Hg1 P2 [P21/c] | ML-r2SCAN meta-GGA | mean linear CTE at 300 K 9 ppm/K
In1 Mg1 Pd1 Sc1 [F-43m] | ML-r2SCAN, quasi-harmonic to first order | average linear CTE at 300 K (r2SCAN) 16 ppm/K
Hf2 N3 Sc1 [P-3m1] | ML-r2SCAN, quasi-harmonic to first order | average linear CTE at 300 K (r2SCAN) 7 ppm/K
HfTi4N5 [Immm] | ML-r2SCAN+rVV10, quasi-harmonic to first order | average linear CTE at 300 K (r2SCAN) 8 ppm/K
HfTi2N3 [P-3m1] | ML-r2SCAN, quasi-harmonic to first order | average linear CTE at 300 K (r2SCAN) 7 ppm/K
As4 Hg1 In2 Sn1 [I-42m] | ML-r2SCAN+rVV10 | mean linear CTE at 300 K 5 ppm/K
Ba1 Mn6 Si4 [P-6m2] | ML-r2SCAN, quasi-harmonic to first order | average linear CTE at 300 K (r2SCAN) 14 ppm/K
Cu3 Ni1 Sr2 [Fmmm] | ML-r2SCAN, quasi-harmonic to first order | average linear CTE at 300 K (r2SCAN) 16 ppm/K
C12 Nb4 Ta7 V1 [P4/mmm] | ML-r2SCAN meta-GGA | mean linear CTE at 300 K 6 ppm/K
Au2 Ge1 O4 [I41/amd] | ML-r2SCAN, quasi-harmonic to first order | average linear CTE at 300 K (r2SCAN) 8 ppm/K
Ba4 Ir4 Mo3 Os1 Pd1 [Cm] | ML-r2SCAN, quasi-harmonic to first order | average linear CTE at 300 K (r2SCAN) 9 ppm/K
CdP6ON10 [C2/m] | ML-r2SCAN meta-GGA | mean linear CTE at 300 K 3 ppm/K